Crystal & Method & Remark & ρ [g/cm3] \\
\hline
amorphous Ge6As4Se53Te37 & ML-r2SCAN+rVV10 & a learned potential made the glass & 4.92 \\
amorphous 25.5Nb2O5–51WO3–8.7La2O3–14.8TeO2 (mol%) & ML-r2SCAN+rVV10 & a learned potential made the glass & 5.14 \\
amorphous Ti0.53Mg0.47O0.391N0.759 & ML-r2SCAN+rVV10 & a learned potential made the glass & 3.59 \\
amorphous 62.1TeO2–27.6Ta2O5–10.3Bi2O3 (mol%) & ML-r2SCAN+rVV10 & a learned potential made the glass & 6.78 \\
amorphous Si6S57Se37 & ML-r2SCAN+rVV10 & a learned potential made the glass & 2.81 \\
amorphous Si0.68La0.25Al0.07O1.503N0.225 & ML-r2SCAN+rVV10 & a learned potential made the glass & 3.68 \\
amorphous As30Si70 & ML-r2SCAN+rVV10 & a learned potential made the glass & 3.68 \\
amorphous Zn53Sn32Ge15 oxide & ML-r2SCAN+rVV10 & a learned potential made the glass & 5.83 \\
amorphous 70.1HfO2–28.4SrO–1.5Sc2O3 (mol%) & ML-r2SCAN+rVV10 & a learned potential made the glass & 7.78 \\
amorphous 57.4ZnO–36.2SnO2–6.4Ga2O3 (mol%) & ML-r2SCAN+rVV10 & a learned potential made the glass & 6.04 \\
amorphous Sn20Sb22Te58 & ML-r2SCAN+rVV10 & a learned potential made the glass & 5.96 \\
amorphous Si0.66La0.22Zr0.12O1.594N0.197 & ML-r2SCAN+rVV10 & a learned potential made the glass & 3.82 \\